At the ML-HSE level, Se11H12F2N2OS in P-1, No. 2 shows a predicted bandgap of 2.33 eV.

According to ML-HSEsol, YMg7Si7P19 in Cm, No. 8 has a predicted bandgap of 1.64 eV.

According to ML-HSE, ErWO4Cl in P-1, No. 2 (remark: 4f levels left out) has a predicted bandgap of 4.65 eV.

At the ML-HSEsol level, SrMg8Cd3Se12 in P1, No. 1 shows a predicted bandgap of 2.90 eV.

At the ML-HSE level, CaY4Si3O13 in P63, No. 173 shows a predicted bandgap of 6.52 eV.

At the ML-HSE level, Sr4Nd4Ga3AlO16 in P4mm (remark: 4f levels left out) shows a predicted bandgap of 3.64 eV.

At the ML-HSE level, Rb6In3As5 in Cmce, No. 64 shows a predicted bandgap of 1.24 eV.

At the ML-HSE level, Ag3Bi3MnSe8 in R-3m, No. 166 shows a predicted bandgap of 0.00 eV.

At the ML-HSE level, GeBi2O4 in Cmmm shows a predicted bandgap of 0.00 eV.

According to ML-DD-r²SCANH with spin-orbit coupling, Ra3V4O13 in P-42m, No. 111 has a predicted bandgap of 6.34 eV.

According to ML-HSE, C28H29NO5 in P1, No. 1 has a predicted bandgap of 3.91 eV.

According to ML-HSE, Y3MnN5 in I4/mcm, No. 140 has a predicted bandgap of 0.04 eV.

At the ML-DD-r²SCANH with spin-orbit coupling level, BeCdGe2As4 in I-4, No. 82 shows a predicted bandgap of 0.99 eV.

At the ML-HSE level, Sc4Te4Se in C2/m, No. 12 shows a predicted bandgap of 0.00 eV.

According to ML-HSE, LiCuMnCl4 in Imma has a predicted bandgap of 3.94 eV.

At the ML-HSE level, KAu3Se2 in P1, No. 1 shows a predicted bandgap of 1.88 eV.